Machine-learning estimates, not calculations

formula, theory, remark, W_sep [J m-2]
P-3m1 CaCd2As2(0001) on P-3m1 CaCd2P2(10-11), surrogate r2SCAN+rVV10, -, 0.93
cubic PtAl(100)/tetragonal Ta2Se(001) junction, surrogate r2SCAN+rVV10, -, 0.96
cubic LaSe(100)/cubic ZrO2(111) junction, surrogate r2SCAN+rVV10, this method failed a lab check: work of separation, 1.01
half-Heusler YPtSb(110)/tetragonal ZnSnP2(110) junction, surrogate r2SCAN+rVV10, -, 1.39